Estimated by a model fitted to DFT

When a Ca–Cl defect pair (Ca_Ga–Cl_i) in monoclinic Ga2O3 is calculated with ML-predicted HSE06, the binding energy (positive if they attract) (Ca_Ga(-1) + Cl_i(-1) → Ca_Ga–Cl_i(-2)) is 0.28 eV.
When a Be–N defect pair (Be_In–N_i) in c-In2O3 is calculated with ML-predicted HSE06, the binding energy (positive if they attract) (Fermi level at the conduction band's bottom) is 0.71 eV.
When an As–Nb defect pair (As_O–Nb_Hf) in monoclinic HfO2 (P21/c, #14) is calculated with surrogate HSE06, the binding energy (positive if they attract) (between neutral defects) is 2.31 eV.
When Cl on C's site next to Zn on Si's site in 4H-SiC (P63mc) is calculated with ML-estimated HSE06, the binding energy (positive if they attract) (Fermi level at mid-gap) is 3.84 eV.
We ran estimated HSE06 on an As–N defect pair (As_Zr–N_O) in monoclinic O2Zr and found that its binding energy (positive if they attract) (As_Zr(+1) + N_O(+1) → As_Zr–N_O(+2)) is 1.07 eV.
When a Ge–Ti defect pair (Ge_B–Ti_B) in zinc-blende BN is calculated with ML-HSE06, the binding energy (positive if they attract) (between neutral defects) is 1.69 eV.
When a B–N defect pair (B_Al–N_O) in α-Al2O3 is calculated with ML-estimated HSE06, the binding energy (positive if they attract) (between neutral defects) is 0.65 eV.
When a Si–C defect pair (Si_Ge–C_i) in Ge is calculated with surrogate HSE06, the binding energy (positive if they attract) (between neutral defects) is 0.52 eV.
We ran estimated HSE06 on an As–Be defect pair (As_N–Be_i) in AlN and found that its binding energy (positive if they attract) (As_N(+2) + Be_i(+2) → As_N–Be_i(+4)) is -1.25 eV.
We ran ML-predicted HSE06 on a Ge–Si defect pair (Ge_Si–Si_i) in quartz (O2Si) (P3221, #154) and found that its binding energy (positive if they attract) (Ge_Si(0) + Si_i(+2) → Ge_Si–Si_i(+2)) is 0.43 eV.
When a Cu–Sc defect pair (Cu_Ga–Sc_Ga) in GaN is calculated with surrogate HSE06, the binding energy (positive if they attract) (Cu_Ga(-1) + Sc_Ga(0) → Cu_Ga–Sc_Ga(-1)) is 0.08 eV.
We ran surrogate HSE06 on S on the As site next to vanadium in an interstitial position in c-AsB and found that its binding energy (positive if they attract) (between neutral defects) is 1.08 eV.